Within ML-r2SCAN shifted to the HSE06 gap, BeK3H5 in I4/mcm, #140 is found to have a direct absorption onset at α = 10 μm⁻¹ of 5.60 eV. Ge6UO12 in R-3, #148 was studied in ML-r2SCAN shifted to the HSE06 gap + SOC, where its direct absorption onset at α = 10 μm⁻¹ equals 4.72 eV. Ga2CuSiAs4 in I-42m, #121 was studied in ML-r2SCAN shifted to the HSE06 gap, where its direct absorption onset at α = 10 μm⁻¹ equals 1.28 eV. Within ML-r2SCAN+rVV10 shifted to the HSE06 gap, PbGe2I6 in R-3m, #166 is found to have a direct absorption onset at α = 10 μm⁻¹ of 3.26 eV. Within ML-r2SCAN shifted to the HSE06 gap + SOC, In2ZnO4 in I-42m, #121 is found to have a direct absorption onset at α = 10 μm⁻¹ of 3.19 eV. B5H4Br2Cu3N3 in P21/m, #11 was studied in ML-r2SCAN+rVV10 shifted to the HSE06 gap, where its direct absorption onset at α = 10 μm⁻¹ equals 3.25 eV. Ce2NBr3 in I41/a, #88 was studied in ML-r2SCAN+U shifted to the HSE06 gap, where its direct absorption onset at α = 10 μm⁻¹ equals 5.13 eV. SnCeAgSe3 in P21/m, #11 was studied in ML-r2SCAN shifted to the HSE06 gap + SOC, where its direct absorption onset at α = 10 μm⁻¹ equals 2.68 eV. Within ML-r2SCAN shifted to the HSE06 gap, SrBe2CrN4 in P21/c is found to have a direct absorption onset at α = 10 μm⁻¹ of 2.89 eV. Within ML-r2SCAN+U shifted to the HSE06 gap, NbTa10MnCa8Tl4O39 in P1, #1 is found to have a direct absorption onset at α = 10 μm⁻¹ of 4.58 eV. CaLiSr3Na3As4 in Pm, #6 was studied in ML-r2SCAN shifted to the HSE06 gap, where its direct absorption onset at α = 10 μm⁻¹ equals 2.57 eV. Within ML-r2SCAN+U shifted to the HSE06 gap, Sm2LuMnO6 in P21/c is found to have a direct absorption onset at α = 10 μm⁻¹ of 4.15 eV. Within ML-r2SCAN+rVV10 shifted to the HSE06 gap, K2UCe2S6 in C2/m is found to have a direct absorption onset at α = 10 μm⁻¹ of 3.84 eV. HfLi4Te4 in I-42m, #121 was studied in ML-r2SCAN+rVV10 shifted to the HSE06 gap, where its direct absorption onset at α = 10 μm⁻¹ equals 3.46 eV. Cd3MgCsP3 in Pmm2, #25 was studied in ML-r2SCAN shifted to the HSE06 gap, where its direct absorption onset at α = 10 μm⁻¹ equals 2.60 eV. Within ML-r2SCAN shifted to the HSE06 gap, WO8P2 in Pnma, #62 is found to have a direct absorption onset at α = 10 μm⁻¹ of 4.22 eV. YbAgFr2Br6 in Fm-3m, #225 was studied in ML-r2SCAN shifted to the HSE06 gap, where its direct absorption onset at α = 10 μm⁻¹ equals 2.04 eV. Mg2Be6AlCr3Te14 in P21 was studied in ML-r2SCAN shifted to the HSE06 gap, where its direct absorption onset at α = 10 μm⁻¹ equals 1.98 eV. ThBa2Se4 in Pbam, #55 was studied in ML-r2SCAN+rVV10 shifted to the HSE06 gap, where its direct absorption onset at α = 10 μm⁻¹ equals 3.59 eV. SrCuOs2O6 in C2/c, #15 was studied in ML-r2SCAN shifted to the HSE06 gap, where its direct absorption onset at α = 10 μm⁻¹ equals 1.55 eV. Within ML-r2SCAN shifted to the HSE06 gap, Be2CaB2O6 in C2/m, #12 is found to have a direct absorption onset at α = 10 μm⁻¹ of 8.36 eV. KMgHF2 in P4/ncc was studied in ML-r2SCAN+rVV10 shifted to the HSE06 gap, where its direct absorption onset at α = 10 μm⁻¹ equals 7.67 eV. Within ML-r2SCAN shifted to the HSE06 gap, Er2OSe2 in P21/c, #14 is found to have a direct absorption onset at α = 10 μm⁻¹ of 3.61 eV. Ga2Zn2Al2Se7S in I-4, #82 was studied in ML-r2SCAN+rVV10 shifted to the HSE06 gap, where its direct absorption onset at α = 10 μm⁻¹ equals 3.80 eV. Cs2RbKBr4 in P2/m was studied in ML-r2SCAN+rVV10 shifted to the HSE06 gap, where its direct absorption onset at α = 10 μm⁻¹ equals 6.26 eV. Within ML-r2SCAN+U shifted to the HSE06 gap, NiLi3O3 in P-1, #2 is found to have a direct absorption onset at α = 10 μm⁻¹ of 2.95 eV. Within ML-r2SCAN+rVV10 shifted to the HSE06 gap, TlBiAg2H6 in R3 is found to have a direct absorption onset at α = 10 μm⁻¹ of 3.12 eV. Within ML-r2SCAN shifted to the HSE06 gap, Sm2O2Se in P213, #198 is found to have a direct absorption onset at α = 10 μm⁻¹ of 4.39 eV. Within ML-r2SCAN+rVV10 shifted to the HSE06 gap, C12H9At4N2O2 in P-1 is found to have a direct absorption onset at α = 10 μm⁻¹ of 2.22 eV. ordered In0.25Ga0.75N in P-43m, #215 was studied in ML-r2SCAN shifted to the HSE06 gap, where its direct absorption onset at α = 10 μm⁻¹ equals 3.37 eV. Cr2Y2O9 in Pbcn, #60 was studied in ML-r2SCAN shifted to the HSE06 gap, where its direct absorption onset at α = 10 μm⁻¹ equals 4.08 eV. Al2Zn3Te6 in R3, #146 was studied in ML-r2SCAN shifted to the HSE06 gap, where its direct absorption onset at α = 10 μm⁻¹ equals 3.16 eV.